ML estimates for real and hypothetical materials.

With ML-r²SCAN, we obtain for amorphous gallium tin indium oxide (Ga0.56Sn0.33In0.11O1.665) (remark: a learned potential made the glass) a static dielectric constant ε_0 of 13.3.

With ML-r²SCAN, we obtain for a-Si–C–O–H (61 at.% Si, 5 at.% C, 11 at.% O and 23 at.% H, ρ = 1.943 g/cm³) (remark: a learned potential made the glass) a static dielectric constant ε_0 of 9.9.

With ML-r²SCAN, we obtain for amorphous As76Ge24 oxide (remark: a learned potential made the glass) a static dielectric constant ε_0 of 7.9.

With ML-r²SCAN, we obtain for a-Si-Al-O-N (cation ratio Si:Al = 83:17, N/(N+O) = 0.63) (remark: a learned potential made the glass) a static dielectric constant ε_0 of 7.5.

With ML-r²SCAN, we obtain for a-Sn0.65Al0.21Si0.14Ox (remark: a learned potential made the glass) a static dielectric constant ε_0 of 12.0.

With ML-r²SCAN, we obtain for a-Al0.44In0.3Sn0.17Ti0.09Ox (remark: a learned potential made the glass) a static dielectric constant ε_0 of 13.1.

With ML-r²SCAN, we obtain for a-Al0.61Si0.3Hf0.09Ox (remark: a learned potential made the glass) a static dielectric constant ε_0 of 7.7.

Calculations on amorphous Zn66Si34 oxide with ML-r²SCAN (remark: a learned potential made the glass) yield a static dielectric constant ε_0 of 9.0.